Estimates for ideal, clean interfaces

With ML-estimated r2SCAN+rVV10, we obtain for P-3m1 ZrSe2(0001) on C2/m Sc2Si2O7(010) a work of separation of 0.41 J/m².
Calculations on monoclinic Pt3Si(10-1)/mullite-type Bi2Al4O9(010) with ML-estimated r2SCAN+rVV10 (remark: this method failed a lab check: work of separation) yield a work of separation of 1.13 J/m².
Calculations on Zr(0001)/zircon-type HfSiO4(100) with ML-estimated r2SCAN+rVV10 (remark: this method failed a lab check: a work of adhesion's change between two substrates) yield a work of separation of 1.73 J/m².
With ML-estimated r2SCAN+rVV10, we obtain for cubic GeTe(100)/tetragonal AlInP2(112) [zincblende (110)] a work of separation of 0.81 J/m².
Calculations on P63/mmc Zr(10-10) on Fm-3m RbF(100) with ML-estimated r2SCAN+rVV10 (remark: this method failed a lab check: work of separation) yield a work of separation of 0.95 J/m².
With ML-estimated r2SCAN+rVV10, we obtain for P63/mmc Be(10-11) on Fd-3m LaMg2(110) a work of separation of 2.23 J/m².
With ML-estimated r2SCAN+rVV10, we obtain for orthorhombic Cu3Sn(100)/α-Ti3AlC2(0001) a work of separation of 3.65 J/m².
With ML-estimated r2SCAN+rVV10, we obtain for Cmce P(010) on F-43m ZnSe(110) a work of separation of 0.23 J/m².
Calculations on cubic PrN(100)/tetragonal Zr3GeO8(001) with ML-estimated r2SCAN+rVV10 yield a work of separation of 1.64 J/m².
Calculations on tetragonal VNi3(101)/hexagonal NiSb(10-11) with ML-estimated r2SCAN+rVV10 yield a work of separation of 3.94 J/m².
With ML-estimated r2SCAN+rVV10, we obtain for monoclinic HfTe3(001)/tetragonal ZnF2(100) (remark: this method failed a lab check: work of separation) a work of separation of 0.25 J/m².
Calculations on tetragonal TiSb2(101)/cubic Laves phase PrPt2(100) with ML-estimated r2SCAN+rVV10 yield a work of separation of 2.61 J/m².
With ML-estimated r2SCAN+rVV10, we obtain for Heusler Co2FeSi(110)/orthorhombic CsPbBr3(010) (remark: this method failed a lab check: work of separation) a work of separation of 1 J/m².
Calculations on tetragonal TaO2(101)/cubic HfRu(110) with ML-estimated r2SCAN+rVV10 yield a work of separation of 2.56 J/m².
Calculations on Sn(100)/thortveitite-type Y2Si2O7(111) with ML-estimated r2SCAN+rVV10 (remark: this method failed a lab check: a work of adhesion's change between two substrates) yield a work of separation of 0.54 J/m².
With ML-estimated r2SCAN+rVV10, we obtain for orthorhombic LaScO3(100)/tetragonal AlInP2(100) [zincblende (110)] a work of separation of 1.97 J/m².
With ML-estimated r2SCAN+rVV10, we obtain for Mg(0001)/Si3N4(0001) (α-silicon nitride type) (remark: this method failed its lab check) a work of separation of 1.69 J/m².
Calculations on cubic RuAl(111)/orthorhombic FeAl6(001) with ML-estimated r2SCAN+rVV10 yield a work of separation of 5.45 J/m².
Calculations on rhombohedral HgIn(10-14)/tetragonal TaP(101) with ML-estimated r2SCAN+rVV10 yield a work of separation of 1.88 J/m².
With ML-estimated r2SCAN+rVV10, we obtain for Cmcm CrB(021) on Fm-3m Ag(110) a work of separation of 2.41 J/m².
With ML-estimated r2SCAN+rVV10, we obtain for cubic DyH2(111)/tetragonal Sn(101) a work of separation of 1.34 J/m².
With ML-estimated r2SCAN+rVV10, we obtain for hexagonal ScB2(11-20)/orthorhombic antiperovskite Ba3GeO(010) (remark: this method failed a lab check: work of separation) a work of separation of 1.38 J/m².
Calculations on hexagonal VP(10-10)/cubic OsSi(100) with ML-estimated r2SCAN+rVV10 (remark: this method failed a lab check: work of separation) yield a work of separation of 3.06 J/m².
Calculations on cubic HoTl(110)/tetragonal Sr3Ti2O7(001) with ML-estimated r2SCAN+rVV10 (remark: this method failed a lab check: work of separation) yield a work of separation of 1.28 J/m².